Estimates, from a fitted model

Columns: ML-estimated band gap [eV]; ML-estimated melting temperature [K]; ML-estimated Debye characteristic temperature [K]; ML-estimated highest phonon frequency [cm⁻¹]
Rb1.6K0.4TeCl6: 2.5, 857, 160, 300
Sr4V2Ge6O21: 3.2, 1468, 420, 958
KS2Tl (P1): 2.2, 885, 170, 322
Ca2SbN3: 2.3, 1574, 450, 749
Nb2W3O14: 3.2, 1535, 310, 1065
Ca2TiCl2O3 (P4/nmm): 3.6, 1444, 360, 801
Ce2Re7Br2O17: 1.2, 1692, 320, 805
Cd3As1.75P0.25: 0.14, 1020, 190, 265
Dy3Nb3BAsO16: 4.1, 1760, 440, 1055
KNi0.25P0.75: 0.9, 1025, 240, 484
CLYB (Cs2LiYBr6): 5.9, 984, 150, 221
KTaSe2O7: 4.5, 1126, 280, 933
CsPb0.26Sn0.74I3: 1.3, 762, 120, 108
Gd2Ag2Sb2Se9: 1.0, 1113, 180, 225
VSN: 1.0, 1361, 440, 775
CsCuF3: 3.4, 964, 230, 518
Cd2Te4AlAg (I-42m): 1.6, 1151, 170, 301
PtGeO4 (I41/amd): 2.3, 1412, 480, 826
Sn0.4Ca0.6S: 1.9, 1397, 300, 287
Li0.2GaAg0.8S2: 2.7, 1177, 260, 416
K1.8Rb0.2GeCl6: 3.9, 704, 180, 354
Na4MgC6O6N6: 4.9, 698, 350, 1971
Cu1.4Sr0.6O: 2.7, 1399, 280, 560
Ba3VAs4N3O11: 2.6, 1171, 290, 1152